Estimated by a model fitted to DFT

Calculations on the Ge(100)/Cu2ZnGeSe4(001) interface with surrogate r2SCAN+rVV10 yield an ideal work of separation of 0.82 J/m2.
With surrogate r2SCAN+rVV10, we obtain for the Mo3Si(110)/Sr3GeO(010) interface (remark: this method failed a lab check: work of separation) an ideal work of separation of 1.84 J/m2.
With surrogate r2SCAN+rVV10, we obtain for the TaTe2(20-1)/CuInSe2(110) interface (remark: this method failed a lab check: work of separation) an ideal work of separation of 0.28 J/m2.
With surrogate r2SCAN+rVV10, we obtain for the Ni(100)/Pt2Te3(0001) interface an ideal work of separation of 1.96 J/m2.